Note: every value here is a machine-learned estimate of the named method's result; none was calculated or measured. Some random noise has been added.

In the ML-predicted HSE description of the dopant-decorated vacancy Sn2V in diamond cubic Si after capturing one Cl atom in an interstitial position, the trap binding energy (last interstitial only, all species neutral, positive if trapped) is 3.2 eV.
For Bi on Si's site next to interstitial Ta in zinc-blende SiGe (F-43m, an ordered alloy), the binding energy (positive if they attract) (between neutral defects) at the ML-predicted HSE level of theory is 0.4 eV.
Estimated relaxed adhesion energy (work per area to split the interface, minimized over which surface keeps the impurity) for RuAl (110) on Sr-terminated orthorhombic perovskite-type SrHfO$_3$ (101) with H at a coverage of 0.90 ML where the two meet (remark: not checked against measurements) (ML-predicted r²SCAN): about 0.71 J/m².
We consider a vacancy of O next to Pd on La's site in hexagonal La2O3 (P-3m1), for which the ML-predicted HSE binding energy (positive if they attract) (between neutral defects) is 1.8 eV.
ML-predicted HSE puts the interstitial trapping energy for the B_i defect added to a vacant site bordered by three Se in substitutional positions in germanium (remark: all defects neutral) at about 1.1 eV.
With the ML-predicted r2SCAN+rVV10 functional, the separation energy per unit area (after relaxation, impurity kept on the side that minimizes the energy) for a layer of Bi (0001) on a substrate of A-type sesquioxide-type La$_2$O$_3$ (0001) with 1.2e15 atoms/cm² of F sandwiched between them (remark: this method failed a lab check: a work of adhesion's change between two substrates) works out to 1.6 J/m².
For a pair made of a Li interstitial defect and a Hf interstitial defect in ZB indium(III) phosphide, ML-predicted HSE gives the E_bind (isolated defects minus complex) for neutral defects as 0.5 eV.
At the ML-predicted HSE level, the E_b for neutral defects (positive if bound) for C on Ge's site next to Y on Si's site in zinc-blende SiGe (F-43m, an ordered alloy) is 2.0 eV.
We consider Mg on a host lattice site at an interface site in the Sb/Si (100) stack (remark: an idealized interface), for which the ML-predicted r²SCAN solute segregation energy (energy with the dopant at its preferred interface site less that with it in the semiconductor) is about -2.2 eV.
